Surrogate-model predictions

{"compound": "monoclinic ZrO2", "system": "sodium interstitial next to substitutional lithium on the zirconium site", "method": "ML-DFT-HSE06", "pairing energy (Li(Zr)^{3-} + Na(i)^{+} ⇌ (Li(Zr)-Na(i))^{2-}, energy released on pairing) [eV]": 1.72}
{"compound": "orthorhombic HfO2", "space_group": "Pca2_1", "system": "vanadium interstitial next to substitutional titanium on the hafnium site", "method": "ML-predicted DFT-HSE06", "pairing energy (Fermi level in the middle of the gap, energy released on pairing) [eV]": 0.47}
{"compound": "molybdenite (MoS2)", "space_group": "P6_3/mmc", "system": "iron interstitial next to substitutional selenium on the sulfur site", "method": "ML-DFT-HSE06", "pairing energy (Se(S)^{0} + Fe(i)^{2+} ⇌ (Se(S)-Fe(i))^{2+}, energy released on pairing) [eV]": -0.03}
{"compound": "GaN", "system": "substitutional lanthanum on the gallium site next to substitutional cadmium on the gallium site", "method": "ML-predicted DFT-HSE06", "pairing energy (Cd(Ga)^{-} + La(Ga)^{0} ⇌ (Cd(Ga)-La(Ga))^{-}, energy released on pairing) [eV]": 0.03}